1. NaScO₂(0001)/CuInSe₂(110) junction: ML-r2SCAN+rVV10 with HSE06 band edges ΔEv (film relative to the substrate) -0.09 eV
2. CuBS₂(103)/Ba₂ZnO₃(010) junction: ML-r2SCAN+rVV10 with HSE06 band edges ΔEv (film relative to the substrate) -0.93 eV
3. SiS₂(010)/Cu₂ZnSnS₄(100) junction: ML-r2SCAN+rVV10 with HSE06 band edges ΔEv (film relative to the substrate) -0.37 eV
4. SrZnF₄(001)/ZnF₂(101) junction: ML-r2SCAN+rVV10 with HSE06 band edges ΔEv (film relative to the substrate) -0.78 eV
5. Fm-3m BaF2(110) on Cmcm Ta3N5(001): ML-r2SCAN+rVV10 with HSE06 band edges ΔEv (film relative to the substrate) -4.71 eV
6. tetragonal BaTiO₃(100)/Te₂SO₇(010) junction: ML-r2SCAN+rVV10 with HSE06 band edges ΔEv (film relative to the substrate) 3.04 eV
7. SrSe(100)/Ca₂Nb₂O₇(110) junction: ML-r2SCAN+rVV10 with HSE06 band edges ΔEv (film relative to the substrate) 1.31 eV
8. TaRuSb(110)/CuGaS₂(110) junction: ML-r2SCAN+rVV10 with HSE06 band edges ΔEv (film relative to the substrate) 0.50 eV
9. PbSe(110)/CuGaSe₂(110) junction: ML-r2SCAN+rVV10 with HSE06 band edges ΔEv (film relative to the substrate) 0.06 eV
10. ScTaO₄(11-1)/Ca₄P₂O(001) junction: ML-r2SCAN+rVV10 with HSE06 band edges ΔEv (film relative to the substrate) -3.69 eV
11. CuBS₂(101)/RuSi(110) junction: ML-r2SCAN+rVV10 with HSE06 band edges ΔEv (film relative to the substrate) -0.78 eV
12. Cmc21 Mg2PN3(100) on Fm-3m Ba2MgWO6(100): ML-r2SCAN+rVV10 with HSE06 band edges ΔEv (film relative to the substrate) 1.95 eV
13. AlN(10-10)/GaAs(110) junction: ML-r2SCAN+rVV10 with HSE06 band edges ΔEv (film relative to the substrate) -2.32 eV
14. RbSmSe₂(0001)/Na₂PtO₂(010) junction: ML-r2SCAN+rVV10 with HSE06 band edges (remark: 4f levels left out) ΔEv (film relative to the substrate) 1.58 eV
15. SrH₂(001)/cubic CdSe(110) junction: ML-r2SCAN+rVV10 with HSE06 band edges ΔEv (film relative to the substrate) -0.93 eV
16. NaCl(100)/AlP(110) junction: ML-r2SCAN+rVV10 with HSE06 band edges ΔEv (film relative to the substrate) -3.02 eV
17. In₆WO₁₂(0001)/Zr₂N₂S(0001) junction: ML-r2SCAN+rVV10 with HSE06 band edges ΔEv (film relative to the substrate) -2.32 eV
18. Fm-3m CaS(100) on P42/mnm MnO2(100): ML-r2SCAN+rVV10 with HSE06 band edges ΔEv (film relative to the substrate) 1.24 eV
19. SrGeTeO₆(0001)/trigonal La₂O₃(0001) junction: ML-r2SCAN+rVV10 with HSE06 band edges ΔEv (film relative to the substrate) -1.10 eV
20. P63mc ZnO(0001)A on R-3 ZnGeO3(0001): ML-r2SCAN+rVV10 with HSE06 band edges ΔEv (film relative to the substrate) 1.21 eV
21. Pnma Sr2Ge(100) on I4/mmm Ca4Sb2O(001): ML-r2SCAN+rVV10 with HSE06 band edges ΔEv (film relative to the substrate) 0.58 eV
22. BaSe(100)/SnO₂(101) junction: ML-r2SCAN+rVV10 with HSE06 band edges ΔEv (film relative to the substrate) 1.89 eV
23. HgCdO₂(100)/MgWO₄(010) junction: ML-r2SCAN+rVV10 with HSE06 band edges ΔEv (film relative to the substrate) 1.29 eV
24. CaZrO₃(001)/ZrSe₃(001) junction: ML-r2SCAN+rVV10 with HSE06 band edges ΔEv (film relative to the substrate) -1.12 eV